# ML estimates for materials that may not exist (not simulated directly)

formula	space group	theory	remark	result
monoclinic thallium indium sulfide (Tl6In4S15)	#15	ML-r2SCAN meta-GGA	-	r2SCAN high-frequency relative permittivity 8.01
monoclinic BaAl4GeTe8	#5	ML-r²SCAN+D4	-	ΔEf -0.70 eV/atom
monoclinic Hf-Ti-In compound Hf2Ti5In5	#12	ML-r2SCAN meta-GGA	-	bulk modulus B0 101 GPa
amorphous 50Ta2O5–31Bi2O3–19Nb2O5 (mol%)	-	ML-r2SCAN meta-GGA	a learned potential made the glass	static dielectric constant 23.6